Q: What does ML-r²SCAN give for Ho2Si15N14O12(10-11) (space group P-6m2, #187) (remark: 4f levels left out)?
A: The VBM depth below vacuum is 5.88 eV.

Q: What does ML-r²SCAN give for a (100) slab of KNaYF5 (potassium sodium yttrium fluoride) (space group C2/c, #15)?
A: The VBM depth below vacuum is 7.69 eV.

Task: estimate the ML-r²SCAN result for the (103) surface of Ac2O2Te (space group I4/mmm).
Answer: VBM depth below vacuum 3.57 eV

Q: What does ML-r²SCAN give for a (001) slab of Na4Ti5O12 (sodium titanium oxide) (space group P1, #1)?
A: The VBM depth below vacuum is 5.54 eV.

Task: estimate the ML-r²SCAN result for the (20-1) surface of LaRb4In3(SeO4)8 (space group C2/m).
Answer: VBM depth below vacuum 6.93 eV

Task: estimate the ML-r²SCAN result for the (21-31) surface of La6WO12 (space group R-3).
Answer: VBM depth below vacuum 5.47 eV

Task: estimate the ML-r2SCAN+rVV10 result for LiBiP2S6(102) (space group P-1, #2).
Answer: VBM depth below vacuum 6.24 eV

Task: estimate the ML-r²SCAN result for a (10-11) slab of CuScHf2N4 (copper scandium hafnium nitride) (space group P-3m1, #164).
Answer: VBM depth below vacuum 4.00 eV

Q: What does ML-r²SCAN give for a (10-17) slab of Ni2CrRuO6 (nickel chromium ruthenium oxide) (space group R-3, #148)?
A: The VBM depth below vacuum is 5.20 eV.

Task: estimate the ML-r²SCAN result for the (100) surface of Sr2ThMoO4(PO4)2 (space group I41/amd).
Answer: VBM depth below vacuum 7.12 eV

Q: What does ML-r²SCAN give for glaserite-type K3YV2O8(0001)?
A: The VBM depth below vacuum is 6.40 eV.

Task: estimate the ML-r²SCAN result for CsAsO2(001) (space group C2, #5).
Answer: VBM depth below vacuum 4.31 eV